Predictions of a model fitted to DFT for known or invented materials.

## Ba3TeMoO7 (I4mm)
ML-r2SCAN+U results
predicted minimum vertical gap between the valence and conduction bands: 1.39 eV